Predictions of a model fitted to DFT for possibly hypothetical materials (not first-principles results)

an ML model of a dielectric-dependent hybrid+SOC run on junction between K0.5Na0.5TaO3 and NaTaO3, coherently strained to (001)-oriented SrTiO3 (remark: this method failed a lab check) finished: electron barrier from the first layer into the second = 0.3 eV
an ML model of the study of adsorption in HSE06 (starting from r2SCAN's structures) run on Sc4Ti17Se2S21 [C2], (100) surface finished: adsorption energy of H by HSE06 = -0.7 eV
ML-r2SCAN with HSE06's shift run on amorphous Ta2O5-ZnO (35.1 mol% Ta2O5, balance ZnO) (remark: a learned potential made the glass; this method failed a lab check) finished: predicted Tauc gap = 4.6 eV
ML-HSE06+SOC run on junction between Hg0.5625Zn0.4375S0.5Se0.5 and HgZnS (Hg fraction 0.5), coherently strained to (001)-oriented Si0.78125Ge0.21875 (remark: this method failed a lab check) finished: hole barrier from the first layer into the second = 0.4 eV
ML-hybrid DFT (HSE06) run on monoclinic HoS2 [C2/m, No. 12] (remark: 4f levels left out) finished: predicted band gap = 2.5 eV
ML-hybrid DFT (HSE06) run on monoclinic SnLaPb2TlSe5 [Cm, No. 8] finished: predicted band gap = 1.2 eV
ML-r2SCAN+U run on orthorhombic MnLu2O4 [Pbca, No. 61], (010)-oriented surface finished: surface energy = 1.3 J/m2
ML-DFT (PBEsol) run on tetragonal GaCuPd2 [I4/mmm, No. 139] finished: shear modulus = 61 GPa
ML-r2SCAN+rVV10 run on tetragonal Pt2Se [P4/nmm, No. 129] finished: plasma frequency = 4.3 eV
ML-DFT (r2SCAN) run on orthorhombic In2GeO [Pnma, No. 62], (110)-oriented surface finished: surface energy = 0.5 J/m2
ML-r2SCAN+rVV10 run on tetragonal Zn2CdMg2Se5 [I-4m2, No. 119], (1110)-oriented surface, from the bulk band edges finished: ionization energy = 6.1 eV
ML-r2SCAN+rVV10 run on W (110)–SrSnO3 (001) interface (remark: this method failed a lab check) finished: work of separation = 3.2 J/m²
ML-DFT (r2SCAN) run on tungsten in aluminum at 400 K finished: free energy of segregation to grain boundaries = -0.4 eV
ML-DFT (r2SCAN) run on HfGa3/O-terminated diamond (100) Schottky contact finished: interface energy = -3.5 J/m²
ML-r2SCANh run on Cd2ZnPuO6 [R3] (remark: without LO-TO splitting) finished: top optical phonon = 674 cm-1
an ML model of a dielectric-dependent hybrid+SOC run on junction between β-Al0.5In0.25Sc1.25O3 and β-AlGaO3, coherently strained to (010)-oriented β-Ga2O3 (remark: this method failed a lab check) finished: hole barrier from the first layer into the second = 0.1 eV
ML-DFT (r2SCAN) run on amorphous ZnO-SnO2-Ga2O3 (44.6 mol% SnO2 and 8.7 mol% Ga2O3, balance ZnO) (remark: a learned potential made the glass) finished: static dielectric constant = 14
ML-r2SCAN with HSE06's shift run on amorphous TeO2-Ta2O5-Al2O3 (28.3 mol% Ta2O5 and 3.3 mol% Al2O3, balance TeO2) (remark: a learned potential made the glass; this method failed a lab check) finished: predicted Tauc gap = 3.9 eV
ML-r2SCAN+rVV10 run on NiAl(110) on SnO2-ended BaSnO3(001) (cubic perovskite structure) (remark: this method failed a lab check) finished: work of separation = 1.9 J/m²
ML-DFT (r2SCAN) run on orthorhombic Au3NiLa3 [Imm2, No. 44], Ni and La on each other's sites, charge: 0 finished: energy to exchange two nearby atoms = 3.2 eV
ML-r2SCAN+rVV10 run on tetragonal Mg2K2SbAs [P4mm, No. 99], (001)-oriented surface finished: ionization energy = 2.1 eV
ML-hybrid DFT (HSE06) run on cubic Ga3VSb4 [P-43m, No. 215], (111)-oriented surface, from the bulk band edges finished: ionization energy = 4.8 eV
ML-DFT (r2SCAN) run on cubic Zn5Cu8Sc3 [Pm-3m, No. 221] finished: predicted band gap = 0.0 eV
ML-r2SCAN+rVV10 with HSE06 band edges run on single-layer ZrNCl/Td-WTe2 (remark: this method failed a lab check) finished: electron barrier = 0.2 eV
ML-DFT (r2SCAN) run on monoclinic Si16C15N [Pm, No. 6] finished: electronic permittivity by r2SCAN = 6.8
ML-r2SCAN with HSE06's shift run on amorphous In11Se80Te9 (remark: a learned potential made the glass; this method failed a lab check) finished: predicted Tauc gap = 1.1 eV
ML-r2SCAN with HSE06's shift run on amorphous Te0.85Al0.15O1.5N0.29 (remark: a learned potential made the glass; this method failed a lab check) finished: predicted Tauc gap = 3.3 eV
an ML model of the study of a defect (r2SCAN, against HSE06's band edges) run on monoclinic HfZr2O6 [C2/c, No. 15], missing O atom (v_O) (remark: further charges may be stable) finished: defect's formation energy in mid-gap, under the growth that favours it = -1.2 eV
ML-r2SCAN+U run on Sc4V2O11 [P-1] finished: hole mass = 6 m_e
ML-r2SCAN+rVV10 run on Ti5Si4 (100) [P41212]/ScAl3 (111) [Pm-3m] stack (remark: this method failed a lab check) finished: work of separation = 2.7 J/m²
ML-r2SCAN+rVV10 run on orthorhombic MoNa2SeSO2 [Cmc21, No. 36] (remark: without LO-TO splitting) finished: top optical phonon = 916 cm-1
ML-r2SCAN with HSE06 band edges run on Ag2HgGeS4 [Pc], interstitial H, in the growth that favours it most (remark: further charges may be stable) finished: formation energy with Fermi level in mid gap = 0.8 eV